Approximate values from a learned model (not first-principles results)

formula	space group	method	remark	highest-frequency Γ mode without LO–TO splitting [cm⁻¹]
K$_{3}$Bi$_{2}$AuF$_{12}$	Pna2$_{1}$	ML-DFT (r2SCAN)	without LO-TO splitting	547
CaMg$_{2}$Sb$_{2}$	P-3m1	ML-r2SCAN+rVV10	without LO-TO splitting	256